# ML estimates for real and hypothetical materials (not calculations)

orthorhombic BeCdSi₂As₄ (Pna2₁, no. 33), Be_Si, in the growth that favours it most by ML-r2SCAN+rVV10 with HSE06 band edges (remark: further charges may be stable) -> formation energy for EF in the middle of the band gap 0.10 eV
amorphous SiO2/HfO2 with an oxide layer of 75% Ti and 25% Ba by ML-r²SCAN (remark: a learned potential made the glass; this method failed a lab check; the HfO2 is largely crystalline) -> ΔVth -0.495 V
hexagonal Pd (P6₃/mmc, no. 194), dilute limit of W doping by ML-r²SCAN -> solution energy relative to the elemental solute -0.74 eV
cubic ordered In₀.₈₇₅Al₀.₁₂₅Sb (F-43m, no. 216), Cuᵢ by an ML model of the study of a defect (r2SCAN+rVV10, against HSE06's band edges) (remark: further charges may be stable) -> formation energy of the defect with the Fermi level at mid-gap, under growth conditions that favour it 1.03 eV
hexagonal Na₃P (P6₃/mmc, no. 194), temperature: 300 by ML-r²SCAN -> isotopically pure average lattice thermal conductivity at 300 K (r2SCAN, BTE) 1.56 W/(m·K)
indium germanium lanthanum silicon oxide glass (Ge/(In+Ge+La+Si) = 0.25, La/(In+Ge+La+Si) = 0.08, Si/(In+Ge+La+Si) = 0.07) by ML-r²SCAN (remark: a learned potential made the glass) -> static relative permittivity 14.0
triclinic C₂₈H₂₂Ag₂Cl₂O₈(001) slab (P-1, no. 2) by ML-r²SCAN -> IP 5.21 eV
rhombohedral Li₈PuO₆ (R-3, no. 148) by ML-r²SCAN -> hole effective mass 15.1 m₀